Surrogate-model predictions

Task: estimate the ML-predicted HSE06 result for a vacancy of Si next to interstitial Co in silicon.
Answer: binding energy (positive if they attract) (v_Si(0) + Co_i(+1) → v_Si–Co_i(+1)) 1.15 eV

Task: estimate the estimated HSE06 result for Bi on Ge's site next to O on Ge's site in diamond-cubic Ge.
Answer: binding energy (positive if they attract) (Bi_Ge(+1) + O_Ge(-2) → Bi_Ge–O_Ge(-1)) 1.61 eV

Q: What does ML-predicted HSE06 give for Ga on Be's site next to a vacancy of Be in bromellite (BeO)?
A: The binding energy (positive if they attract) (between neutral defects) is 7.1 eV.

Task: estimate the ML-predicted r2SCAN result for interstitial Si atoms [-1] in AlAs (zinc-blende).
Answer: migration barrier 0.97 eV

Q: What does ML-estimated HSE06 give for a nearest-neighbor pair of a copper atom at an interstitial site and niobium at a hafnium site in monoclinic HfO2 (remark: shallow levels aren't counted)?
A: The 0/-2 thermodynamic level (from VBM) is 5.13 eV.

Task: estimate the ML-predicted HSE06 result for Sn at a site normally held by Mo immediately neighbouring the W_Mo substitutional defect in 2H-MoS2.
Answer: binding energy for Sn_Mo(-2) + W_Mo(0) → Sn_Mo–W_Mo(-2) -0.14 eV

Task: estimate the ML-r2SCAN result for K migration by the vacancy mechanism in BAs (F-43m) (zinc-blende, on B's site, paired with a vacancy of B, charge -1).
Answer: kinetic barrier to long-range diffusion 3.48 eV

Q: What does ML-r2SCAN give for the +2 state of Co_int in tetragonal ZrO2?
A: The migration barrier is 2.17 eV.

Q: What does surrogate HSE06 give for F in interstitial configuration carrying total charge -1 in TiO2 (P42/mnm) (rutile)?
A: The migration barrier is 0.61 eV.

Task: estimate the ML-estimated HSE06 result for a complex of one K atom in an interstitial position and P substituting for Si at nearest-neighbour separation in α-quartz SiO2 (P3221).
Answer: binding energy (Fermi level at mid-gap) -1.16 eV

Task: estimate the ML-HSE06 result for the Sb_Ca-Co_i complex in fluorite CaF2.
Answer: equilibrium binding energy at mid-gap -0.14 eV

Q: What does surrogate HSE06 give for a single N atom replacing O immediately neighbouring the Be_Zn substitutional defect in wurtzite ZnO (P63mc) (remark: shallow levels aren't counted)?
A: The 0/-1 ionization level above the VBM is 1.65 eV.

Task: estimate the ML-HSE06 result for the 1NN complex of substitutional Ge on the Ga site with Sc at a site normally held by Ga in β-Ga2O3.
Answer: binding energy associated with Ge_Ga(+1) + Sc_Ga(0) → Ge_Ga–Sc_Ga(+1) 0.04 eV

Q: What does ML-estimated HSE06 give for interstitial Na and O occupying one C site side by side in diamond?
A: The association energy for O_C(-2) + Na_i(+1) → O_C–Na_i(-1) is 5.1 eV.

Q: What does ML-estimated HSE06 give for a C_Y substitution next to F on the O site in bixbyite Y2O3?
A: The binding energy for C_Y(-1) + F_O(+1) → C_Y–F_O(0) is 1.19 eV.

Q: What does ML-HSE06 give for oxygen on the nitrogen site next to yttrium substituting for silicon in orthorhombic Si2N2O?
A: The complex binding energy with E_F at the valence band's top is 0.95 eV.

Task: estimate the surrogate HSE06 result for substitutional W on the Al sublattice beside substitutional Ga on the Al sublattice in α-Al2O3 (R-3c).
Answer: association energy for Ga_Al(0) + W_Al(-1) → Ga_Al–W_Al(-1) 0.13 eV

Task: estimate the ML-predicted DFT-HSE06 result for the vanadium interstitial paired with a Be substitutional on Ga in wurtzite GaN (P63mc, no. 186) (remark: shallow levels aren't counted).
Answer: transition level above valence band (+2/+1) 2.05 eV

Q: What does surrogate HSE06 give for a single Y atom replacing Sr with an extra O atom between lattice sites as its nearest neighbour in antiferrodistortive SrTiO3?
A: The equilibrium binding energy at mid-gap is 0.02 eV.

Task: estimate the ML-HSE06 result for the first-neighbour pair formed by substitutional Re on the Zr site and La occupying one Hf site in HfZrO4 (Pc) (an ordered alloy).
Answer: binding energy with pair and constituents neutral 3.24 eV

Q: What does surrogate HSE06 give for a Mg_C substitution beside substitutional indium on the silicon sublattice in 4H-SiC (P63mc)?
A: The energy lowering upon pairing, In_Si(-1) + Mg_C(+1) → In_Si–Mg_C(0) is 1.31 eV.

Q: What does ML-HSE06 give for Al occupying one La site in the first coordination shell of Cd occupying one La site in hexagonal La2O3 (remark: shallow levels aren't counted)?
A: The depth of the +1/0 level below the CBM is 4.48 eV.

Q: What does estimated HSE06 give for Ga on Sn's site next to Ti on Sn's site in tetragonal rutile SnO2 (remark: shallow levels aren't counted)?
A: The thermodynamic charge transition level (+1/0) from the valence band is 0.47 eV.

Task: estimate the ML-estimated HSE06 result for the Mn interstitial in the first coordination shell of the Co interstitial in quartz-type GeO2.
Answer: fixed-charge binding energy (q = +2) -0.33 eV

Task: estimate the ML-predicted HSE06 result for the nearest-neighbour pair of the S-on-O substitution and a single K interstitial in hafnon, HfSiO4.
Answer: binding energy associated with S_O(0) + K_i(-1) → S_O–K_i(-1) 0.75 eV

Task: estimate the estimated r2SCAN result for the Re_In-V_In pair [-2] in In2O3 (bixbyite).
Answer: activation energy for migration 3.01 eV

Task: estimate the ML-HSE06 result for diffusing La interstitials, q = +3 in YF3 (Pnma) (orthorhombic).
Answer: hopping barrier for long-range diffusion 2.13 eV

Q: What does ML-HSE06 give for the Be_Ge substitutional defect next to the Ga_Si substitutional defect in zinc-blende SiGe (F-43m) (an ordered alloy) (remark: shallow levels aren't counted)?
A: The E_C − ε(-2/-3) is 0.56 eV.

Q: What does ML-predicted HSE06 give for a Cu atom occupying a Ga site paired with a F atom at an interstitial site in CuAu-I ordered InGaAs2 (P-4m2) (an ordered alloy)?
A: The binding energy (positive if they attract) (between neutral defects) is 0.69 eV.

Task: estimate the ML-predicted HSE06 result for a Si_Zn substitution beside scandium substituting for gallium in InGaZnO4 (P2/m) (an ordered alloy).
Answer: complex binding energy for total charge +2 0.1 eV

Q: What does surrogate HSE06 give for Na on W's site next to interstitial Ni in 2H-WSe2 (remark: shallow levels aren't counted)?
A: The position of the +1/0 level above the VBM is 0.05 eV.

Task: estimate the surrogate HSE06 result for the Mn_Mg–V_Mg complex, q = -1 in rock-salt MgO.
Answer: long-range migration barrier 2.27 eV